Properties predicted by machine learning for real and hypothetical materials

[ML-r2SCAN meta-GGA] ordered Al₀.₅Sc₁.₅N in P6₃/mmc: C11 = 280 GPa
[ML-r2SCAN meta-GGA] Pd₇Y in Fm3̄m: C11 = 195 GPa